Estimates, from a fitted model

# ML-estimated total thermal conductivity [W m⁻¹ K⁻¹]; ML-estimated enthalpy of formation from the elements [eV/at.]; ML-estimated bulk modulus B [GPa]; ML-estimated volume per atom [Å³]
Ba$_{0.78}$Sr$_{0.22}$F$_2$ = 3.15, -4.2, 60, 18.84
Zn0.87Ba0.13F2 = 2.10, -2.9, 81, 12.25
NdAlS$_3$ (No. 167) = 1.66, -1.9, 89, 20.0
ScFeSb = 6.6, -0.64, 90, 18.79
BaLa$_2$SnS$_6$ (No. 146) = 0.84, -1.9, 59, 24.9
Ag$_3$GaP$_2$ = 1.46, -0.11, 81, 18.10
Ca$_7$EuSiB$_3$O$_{11}$ = 2.70, -3.1, 101, 13.68
RbAgSe = 0.88, -0.79, 28.1, 28.4
TlB$_5$Se$_8$ = 1.81, -0.25, 24.2, 21.6
ZnGe = 28.5, 0.01, 66, 18.66
CdBr = 1.11, -0.80, 21.2, 29.2
Ti0.2Ge0.8O2 (P3221) = 4.03, -2.2, 56, 13.10
Ir$_{0.5568}$Nb$_{0.0232}$Rh$_{0.36}$Se$_2$ = 3.21, -0.44, 112, 19.01
TlAsO$_2$ = 1.60, -1.2, 24.2, 18.57
Ba$_{0.34}$Sr$_{0.66}$SnO$_3$ = 3.41, -2.6, 167, 13.39
DyHoSi$_5$Pd$_3$ = 11.0, -0.8, 137, 16.70
ZrS$_{1.8}$Te$_{0.2}$ = 3.58, -1.7, 37.7, 23.7
K$_3$Yb$_3$VAg$_3$Se$_{10}$ = 0.64, -1.2, 38.2, 25.6
Y$_3$Ga$_5$S$_{12}$ = 2.19, -1.5, 61, 21.9
CsEr2Na3Te5 = 0.75, -1.4, 23.9, 34.4
Sn1.22AgCo0.78S4 = 0.93, -0.48, 67, 20.1
Ca$_{1.008}$Mg$_{0.984}$Fe$_{0.005}$Mn$_{0.0026}$Zn$_{0.0004}$C$_2$O$_6$ = 5.7, -2.4, 98, 10.60
In$_3$LiTe$_5$ = 1.39, -0.55, 24.0, 33.2
MgSnSb$_2$ = 4.02, -0.21, 43.9, 33.6
Ca3Ir2O7 (Ccce) = 4.60, -2.2, 157, 12.18
B3Ba4O10Y = 1.62, -3.2, 76, 15.19
ErFe4P12 = 7.7, -0.56, 154, 13.78
Sn$_{0.42}$Al$_{0.58}$O$_2$ = 13.9, -2.6, 212, 10.21
Ba$_{11}$Al$_4$Se$_8$S$_9$ = 0.93, -2.1, 41.0, 28.6
Gd2SiI2O2 = 1.91, -2.5, 37.2, 24.3
CuAg$_5$Se$_3$ = 0.274, -0.16, 64, 19.78
TmPNi = 14.3, -1.3, 125, 16.25